B0.7As2.3Mo5 datasheet
ML-estimated θ_D (typ.): 393 K